melt-quenched amorphous Y2O3–Al2O3–Ta2O5 (57 mol% Y2O3, 21 mol% Al2O3, 22 mol% Ta2O5) by ML-DFT (r2SCAN) (remark: a learned potential made the glass) -> formation energy per atom -3.42 eV atom⁻¹